Rough figures, taken from calculations and perturbed at random

beta-Ga2O3 [C2/m], Be_Ga-F_O complex by approximate HSE06 => stabilization energy of the pair in Be_Ga(-1) + F_O(+1) → Be_Ga–F_O(0) 0.69 eV
wurtzite GaN [P63mc], As_N-As_N complex by approximate HSE06 => charge-conserving binding energy for As_N(+1) + As_N(+1) → As_N–As_N(+2) 1.44 eV
cubic Y2O3 [Ia-3], complex of Ca in place of one Y atom and a vacant Y site by approximate HSE06 (remark: the host may rearrange around Ca_Y–v_Y(-1)) => CBM-referenced depth of ε(-1/-3) 3.33 eV
rhombohedral YOF, mobile interstitial Be in charge state +2 by approximate HSE06 => migration barrier (within the (0 0 1) plane) 1.39 eV
monoclinic HfO2, tin at a hafnium site beside sulfur at an oxygen site by approximate HSE06 (remark: a level of S_O–Sn_Hf may be missing) => fixed-charge binding energy for S_O(+4) + Sn_Hf(0) → S_O–Sn_Hf(+4) 0.71 eV
zinc-blende GaP [F-43m], complex of S substituting for P and a vacancy on the P site by approximate HSE06 (remark: the host may rearrange around S_P–v_P(0); S_P–v_P(-1) can rearrange into a lower defect; the host may rearrange around S_P–v_P(-1); S_P–v_P can rearrange into a lower defect) => ε(0/-1) referenced to the valence band edge 1.84 eV
zircon, ZrSiO4, F on O's site next to La on Zr's site by approximate HSE06 => binding energy at E_F = the valence band's top -0.33 eV
wurtzite AlN, Ti at an Al site by approximate HSE06 => +1/0 charge-state transition energy above the VBM 3.31 eV
zinc-blende GaSb, one Zn atom in place of a host Ga atom immediately neighbouring Te substituting for Sb by approximate HSE06 => binding energy evaluated at mid-gap 0.26 eV
α-quartz SiO2 [P3221], Hf-on-Si substitution adjacent to N at a site normally held by O by approximate HSE06 (remark: the host may rearrange around Hf_Si–N_O(+4); Hf_Si–N_O(+4) may not be converged) => pair binding energy (Hf_Si(0) + N_O(+1) + 3 h⁺ → Hf_Si–N_O(+4)) 1.86 eV
bulk hexagonal BN, nearest-neighbour configuration of Mg substituting for B and a single Si atom replacing B by approximate HSE06 => binding energy (positive if they attract) (Mg_B(0) + Si_B(+1) → Mg_B–Si_B(+1)) 0.7 eV
4H-SiC, P_Si-V_Si pair with charge +1 by approximate r2SCAN (remark: The program warned of excitonic_instability at the lowest form or on the highest hop, so an electronic state may not be the lowest; At the highest saddle the closed shell isn't the lowest electronic state; If the spin changes on the way, to 2 unpaired electrons, the barrier in r2SCAN could be as low as 5.53 eV; If the spin changes on the way, to 2 unpaired electrons, the barrier in HSE06 could be as low as 6.24 eV) => migration barrier (within the (0 0 1) plane) 6.51 eV
hexagonal La2O3 [P-3m1], nearest-neighbor pair of Zr at a La site and Hf replacing a La atom by approximate HSE06 => binding energy with the Fermi level at the conduction band's bottom 0.23 eV
α-Al2O3, Cl atom occupying an O site paired with a V_O vacancy by approximate HSE06 (remark: the host may rearrange around Cl_O–v_O(-1)) => 0/-1 thermodynamic level below the CBM 1.16 eV
germanium, Zn interstitial, q = +2 by approximate HSE06 => diffusion barrier (in all three dimensions) 0.34 eV
In2O3, +3 state of Mn_int, bixbyite, unpaired electrons: 4 by approximate HSE06 (remark: r2SCAN's barrier changed by +0.40 eV from the smaller supercell to the larger, so it may not be converged in the cell's size) => migration barrier (in all three dimensions) 0.7 eV
c-Si, 1NN complex of substitutional Pd on the Si site with one H atom in an interstitial position by approximate HSE06 => binding energy evaluated at mid-gap 1.66 eV
diamond, Mg on the C site by approximate HSE06 => thermodynamic -1/-2 level above the valence band 2.94 eV
zinc-blende GaAs, nearest-neighbor pair of a H atom at an interstitial site and B on the Ga site by approximate HSE06 => energy gain upon B_Ga(0) + H_i(-1) → B_Ga–H_i(-1) 1.02 eV
Cu2O [Pn-3m], Cl_O-V_O pair by approximate HSE06 => defect-pair binding energy for Cl_O(+1) + v_O(0) → Cl_O–v_O(+1) 0.36 eV
HfZrO4 [Pc], La in place of one Hf atom paired with a Mg atom occupying a Hf site, an ordered alloy by approximate HSE06 (remark: the host may rearrange around La_Hf–Mg_Hf(+2); the host may rearrange around La_Hf(+2); the host may rearrange around Mg_Hf(+1); a lower state of Mg_Hf(+1) may be missing) => binding energy for E_F pinned at the host's own trapped hole's level 0.96 eV
rock-salt MgO, first-neighbour pair formed by the Mg monovacancy and interstitial H by approximate HSE06 => location of ε(-1/-3) above the valence band edge 6.32 eV
β-Si3N4, substitutional Mg on the Si site adjacent to the Hf-on-Si substitution by approximate HSE06 => energy gain upon Hf_Si(0) + Mg_Si(-1) → Hf_Si–Mg_Si(-1) 0.22 eV
hafnon (HfSiO4), O vacancy immediately neighbouring a vacancy on the Hf sublattice by approximate HSE06 (remark: v_Hf–v_O(-4) may not be converged) => transition level above valence band (-3/-4) 4.49 eV
monoclinic ZrO2, Sr at a Zr site beside Ga on the Zr site by approximate HSE06 (remark: the host may rearrange around Ga_Zr–Sr_Zr(0); the host may rearrange around Ga_Zr–Sr_Zr(-1)) => E_C − ε(0/-1) 4.84 eV
zinc-blende InP, phosphorus atom occupying an indium site by approximate HSE06 => +1/0 thermodynamic level (from VBM) 1.19 eV
CaF2, Si_i, q = 0, fluorite-type by approximate r2SCAN => migration barrier (in all three dimensions) 0.45 eV
CuAu-type InGaAs2, complex of Be substituting for Ga and a missing Ga atom, an ordered alloy by approximate HSE06 (remark: Be_Ga–v_Ga can rearrange into a lower defect; v_Ga can rearrange into a lower defect) => binding energy of the complex formed via Be_Ga(-1) + v_Ga(-1) → Be_Ga–v_Ga(-2) 0.19 eV
TaC [Fm-3m], vacancy-mediated zirconium diffusion, rock-salt, on Ta's site, paired with a vacancy of Ta by approximate r2SCAN => rate-limiting migration barrier (in all three dimensions) 5.53 eV
2H-MoS2 [P63/mmc], titanium on the molybdenum site paired with the sulfur vacancy by approximate HSE06 => binding energy of the pair in charge state 0 0.61 eV